Rough figures, taken from calculations and perturbed at random.

Evaluating the binding energy (positive if they attract) (Sn_Hf(-2) + Zr_Hf(0) → Sn_Hf–Zr_Hf(-2)) for Sn on Hf's site next to Zr on Hf's site in monoclinic HfO2 (P21/c) with approximate r2SCAN meta-GGA gives -0.18 eV.
The approximate HSE06 hybrid DFT functional places the binding energy (positive if they attract) (Fermi level at the conduction band's bottom) for the vacancy-boron pair (Vac_{C}–B_{C}) in 4H-SiC at about -0.31 eV.
Density functional theory with approximate HSE06 hybrid DFT puts the binding energy (positive if they attract) (La_Hf(-1) + Si_Hf(0) → La_Hf–Si_Hf(-1)) for the silicon-lanthanum pair (Si_{Hf}–La_{Hf}) in monoclinic HfO2 at 0.8 eV.
Method: approximate HSE06 hybrid DFT; property: binding energy (positive if they attract) (Fermi level at the conduction band's bottom); structure: the silicon-carbon pair (Si_{N}–C_{N}) in beta-Si3N4; value: -0.52 eV.
In the approximate PBE0 description of a zinc–oxygen divacancy (Vac_{Zn}–Vac_{O}) in InGaZnO4 (P2/m, an ordered alloy) (remark: the host may rearrange around v_Zn(0)), the binding energy (positive if they attract) (v_O(+2) + v_Zn(0) → v_O–v_Zn(+2)) is 0.50 eV.
The binding energy (positive if they attract) (Fermi level at the valence band's top) obtained with approximate HSE06 hybrid DFT for B on Si's site next to B on Si's site in HfSiO4 (I41/amd) (remark: the host may rearrange around B_Si–B_Si(+1); a lower state of B_Si–B_Si(+1) may be missing) is 1.19 eV.
